Rough figures, taken from calculations and perturbed at random.

Based on approximate HSE06, the binding energy (positive if they attract) (between neutral defects) for a Hf_Y-Ge_Y pair in C-type yttrium(III) oxide is estimated at 2.48 eV.
With approximate HSE06, the binding energy (positive if they attract) (between neutral defects) for Sr on La's site next to a vacancy of O in rhombohedral LaAlO3 (R-3c) is 3.79 eV.
The binding energy (positive if they attract) (between neutral defects) obtained with approximate HSE06 for C on O's site next to Zn on Al's site in α-Al2O3 (R-3c) is 2.41 eV.
The approximate HSE06 prediction for the binding energy (positive if they attract) (between neutral defects) of an Al_Si-Al_Si pair in α-quartz silicon dioxide is 0.1 eV.
In the approximate HSE06 description of a Sc_Hf-N_O pair in HfO2 (hafnium dioxide) (Pca2_1), the binding energy (positive if they attract) (between neutral defects) is about 1.75 eV.
At the approximate HSE06 level, the binding energy (positive if they attract) (between neutral defects) for a Sb_Si-C_Si pair in zinc-blende SiGe (F-43m, ordered alloy) (remark: C_Si–Sb_Si(+1) can rearrange into a lower defect; C_Si(0) can rearrange into a lower defect) is about -0.40 eV.
